At the ML-r²SCAN+U+rVV10 level, the (01-1) surface of Cu(HSeO4)2 (space group P-1) shows a VBM depth below vacuum of 8.45 eV.

According to ML-r²SCAN+rVV10, the (201) surface of GaSb2 (space group P42/n) has a VBM depth below vacuum of 4.75 eV.

According to ML-r2SCAN, a (1 0 1)-oriented surface of Pd2TiO6 (space group No. 10) has a VBM depth below vacuum of 7.14 eV.

According to ML-r2SCAN, a (1 1 0)-oriented surface of La36W5SeO72 (space group No. 2) has a VBM depth below vacuum of 4.61 eV.

At the ML-r²SCAN+U level, a (0 0 1)-oriented surface of MnMoF6 (space group No. 91) shows a VBM depth below vacuum of 6.94 eV.

According to ML-r2SCAN, a (1 0 0)-oriented surface of Nd2BeTe4 (space group No. 227) (remark: 4f levels left out) has a VBM depth below vacuum of 5.22 eV.

At the ML-r2SCAN level, a (1 0 1)-oriented surface of TlAsO3 (space group No. 6) shows a VBM depth below vacuum of 6.34 eV.

At the ML-r²SCAN+rVV10 level, a (1 0 1)-oriented surface of ThOSe (space group No. 129) shows a VBM depth below vacuum of 5.46 eV.

At the ML-r2SCAN level, a (2 1 1)-oriented surface of In3FeO6 (space group No. 206) shows a VBM depth below vacuum of 5.42 eV.

At the ML-r2SCAN level, a (0 1 0)-oriented surface of GaTa3N6 (space group No. 33) shows a VBM depth below vacuum of 6.04 eV.

At the ML-r²SCAN+D3 level, a (01-12)-oriented surface of SbSiSe3 (space group No. 148) shows a VBM depth below vacuum of 5.21 eV.

At the ML-r²SCAN+U+rVV10 level, a (1 1 0)-oriented surface of BaCrWO6 (space group No. 5) shows a VBM depth below vacuum of 5.50 eV.

According to ML-r²SCAN+rVV10, a (1 1 0)-oriented surface of NaBeAsO4 (space group No. 82) has a VBM depth below vacuum of 7.38 eV.

At the ML-r²SCAN+rVV10 level, a (0 1 0)-oriented surface of ZnBe2S3 (space group No. 44) shows a VBM depth below vacuum of 6.59 eV.

At the ML-r2SCAN level, a (1 1 1)-oriented surface of KCaMoReO8 (space group No. 13) shows a VBM depth below vacuum of 7.27 eV.

According to ML-r²SCAN+rVV10, the (010) surface of Hg3SeS2 (space group Cc) has a VBM depth below vacuum of 5.66 eV.

At the ML-r²SCAN+U level, a (0 0 1)-oriented surface of NiFeRhO4 (space group No. 74) shows a VBM depth below vacuum of 5.32 eV.

At the ML-r²SCAN+rVV10 level, a (2 1 0)-oriented surface of BiGaTiS5 (space group No. 62) shows a VBM depth below vacuum of 6.05 eV.

According to ML-r2SCAN, the (112) surface of KAgO (space group I4/mmm) has a VBM depth below vacuum of 3.56 eV.

According to ML-r²SCAN+U, the (11-2) surface of CoMnO4·H2O (space group C2/c) has a VBM depth below vacuum of 6.67 eV.

At the ML-r²SCAN+rVV10 level, the (001) surface of BaSnTe2 (space group C2/m) shows a VBM depth below vacuum of 4.47 eV.

According to ML-r2SCAN, a (1 0 0)-oriented surface of Sr4SnO6 (space group No. 64) has a VBM depth below vacuum of 3.76 eV.

According to ML-r2SCAN, a (0 1 0)-oriented surface of Bi2O2(SO3) (space group No. 7) has a VBM depth below vacuum of 6.13 eV.

According to ML-r²SCAN+rVV10, a (0001)-oriented surface of Cs2LaCeS4 (space group No. 164) has a VBM depth below vacuum of 1.26 eV.